Machine-learning estimates for real and hypothetical materials (not calculations):

| formula | symmetry | functional | electron-phonon resistivity at 300 K [μΩ·cm] |
|---|---|---|---|
| orthorhombic Mg3 Ni5 Zn3 | Immm, no. 71 | ML-DFT-PBEsol | 8.8 |